According to ML-r²SCAN+rVV10, a-Hf0.4La0.23Sr0.24Ba0.13O1.51 (remark: a learned potential made the glass) has a density of 6.76 g/cm³.
At the ML-r²SCAN+rVV10 level, Al13.1Ti12.4Si8.5Zr1.4O64.5 glass (remark: a learned potential made the glass) shows a density of 3.24 g/cm³.
According to ML-r²SCAN+rVV10, a-Se0.38Te0.33Ge0.22P0.07 (remark: a learned potential made the glass) has a density of 4.66 g/cm³.
According to ML-r²SCAN+rVV10, a-Se0.59P0.41 (remark: a learned potential made the glass) has a density of 3.67 g/cm³.
At the ML-DFT-r2SCAN level, Co0.81Fe0.1P0.09 amorphous alloy (remark: a learned potential made the glass) shows a density of 8.42 g/cm³.
At the ML-r²SCAN+rVV10 level, a-Nb0.71Bi0.19P0.1O2.31 (remark: a learned potential made the glass) shows a density of 4.84 g/cm³.
According to ML-r²SCAN+rVV10, amorphous aluminum oxynitride (AlO1.167N0.222) (remark: a learned potential made the glass) has a density of 3.14 g/cm³.
According to ML-DFT-r2SCAN, amorphous Co71B17Fe12 (remark: a learned potential made the glass) has a density of 8.31 g/cm³.
According to ML-r²SCAN+rVV10, amorphous Si91Al9 oxynitride with 55% N (remark: a learned potential made the glass) has a density of 2.81 g/cm³.
According to ML-r²SCAN+rVV10, a-Ga0.51Zn0.37Sn0.12O1.38 (remark: a learned potential made the glass) has a density of 5.56 g/cm³.
According to ML-r²SCAN+rVV10, a-Si0.66B0.25Al0.09O1.83 (remark: a learned potential made the glass) has a density of 2.14 g/cm³.
At the ML-r²SCAN+rVV10 level, amorphous Sn71Ge19In10 oxide (remark: a learned potential made the glass) shows a density of 6.22 g/cm³.
At the ML-r²SCAN+rVV10 level, a-Ta0.55Si0.28Sr0.17O2.1 (remark: a learned potential made the glass) shows a density of 5.82 g/cm³.
According to ML-r²SCAN+rVV10, a-Se0.49Ge0.29As0.22 (remark: a learned potential made the glass) has a density of 4.49 g/cm³.
According to ML-r²SCAN+rVV10, amorphous yttrium tantalum oxynitride (Y0.74Ta0.26O1.369N0.261) (remark: a learned potential made the glass) has a density of 6.20 g/cm³.
At the ML-r²SCAN+rVV10 level, amorphous La78Mg12Hf10 oxide (remark: a learned potential made the glass) shows a density of 6.34 g/cm³.